Estimated by a model fitted to DFT

silicon, Pt atom occupying a Si site paired with an extra, interstitial Ni atom by ML-estimated HSE06 (remark: shallow levels aren't counted) -> E(0/-1) − E_VBM 0.82 eV
SiGe, ordered as zinc blende (the real alloy is random), substitutional C on the Si site as a nearest neighbour of the K interstitial by surrogate HSE06 -> pair binding energy at total charge +1 0.03 eV
β-silicon nitride (P63/m), pair made of an interstitial vanadium atom and a lithium-for-silicon substitution by ML-estimated HSE06 -> binding energy (positive if they attract) (Li_Si(-2) + vanadium_i(+2) → Li_Si–vanadium_i(0)) 4.15 eV
zircon-type ZrSiO4, nearest-neighbour pair of one C atom in place of a host O atom and Ga on the Si sublattice by ML-HSE06 -> charge-neutral pair binding energy 3.09 eV
θ-Al2O3 (C2/m), complex of Zn in place of one Al atom and interstitial Li by ML-HSE06 -> binding energy of the pair in charge state +1 0.26 eV
SiC (F-43m), migration of interstitial W, 3C, charge +6 by ML-estimated r2SCAN -> diffusion barrier 3.2 eV
hexagonal GaN, complex of Ta occupying one Ga site and a single Te atom replacing N at nearest-neighbour separation by ML-predicted HSE06 -> association energy for Ta_Ga(+2) + Te_N(+1) → Ta_Ga–Te_N(+3) -0.93 eV
monoclinic HfO2, Ca atom occupying a Hf site beside Ca at a Hf site by ML-predicted HSE06 (remark: shallow levels aren't counted) -> ε(-1/-2) referenced to the valence band edge 1.1 eV